Within ML-r2SCAN with HSE06's shift, amorphous As42Ge9Te33S16 (remark: a learned potential made the glass; this method failed a lab check) is found to have a predicted Tauc optical gap of 0.87 eV.

Within ML-HSE06+SOC, the In<sub>x</sub>Ga<sub>1−x</sub>As (x = 0.6875)/Al<sub>x</sub>Ga<sub>1−x</sub>As (x = 0.9375) heterojunction, coherently strained to (001)-oriented GaP<sub>0.9375</sub>Sb<sub>0.0625</sub> (remark: this method failed a lab check) is found to have an E<sub>c</sub>(Al<sub>0.9375</sub>Ga<sub>0.0625</sub>As) - E<sub>c</sub>(In<sub>0.6875</sub>Ga<sub>0.3125</sub>As) of 0.37 eV.

Within ML-r2SCAN meta-GGA, Pt<sub>5</sub>P<sub>2</sub> (C2/c) is found to have a bulk modulus of 213 GPa.

Within ML-r2SCAN meta-GGA, melt-quenched amorphous Sn-Ge-In-Ti-O (cation ratio Sn:Ge:In:Ti = 70:13:13:4) (remark: a learned potential made the glass) is found to have a static dielectric constant of 14.4.

the β-(Al<sub>x</sub>Ga<sub>1−x</sub>)<sub>2</sub>O<sub>3</sub> (x = 0.625)/β-(Al<sub>x</sub>Ga<sub>1−x</sub>)<sub>2</sub>O<sub>3</sub> (x = 0.75) heterojunction, coherently strained to (010)-oriented β-Ga<sub>2</sub>O<sub>3</sub> was studied in an ML model of a dielectric-dependent hybrid+SOC (remark: this method failed a lab check), where its E<sub>v</sub>(β-Al<sub>1.25</sub>Ga<sub>0.75</sub>O<sub>3</sub>) - E<sub>v</sub>(β-Al<sub>1.5</sub>Ga<sub>0.5</sub>O<sub>3</sub>) equals 0.07 eV.

Within ML-r2SCAN meta-GGA, BaSrTa4O12 (P-1) is found to have a shear modulus of 58 GPa.

Within ML-r2SCAN+rVV10, KI<sub>2</sub>Br (Pnma) is found to have an electron effective mass m* of 1.71 m₀.

Sr3In2O5F2 (I4/mmm) was studied in ML-HSE06 hybrid DFT, where its predicted E<sub>gap</sub> equals 3.23 eV.